{"formula": "film of P6_3/mmc Ru (0001) on P4_2/mnm CoF2 (101)", "xc": "ML-r²SCAN+rVV10", "remark": "this method failed a lab check", "W_sep [J/m2]": 1.40}